| Crystal | Symmetry | Functional | Estimated energy band gap [eV] |
|---|---|---|---|
| Ca$_{2}$NiPtP$_{2}$ | Pmc2$_{1}$ | ML-HSE06 | 0.00 |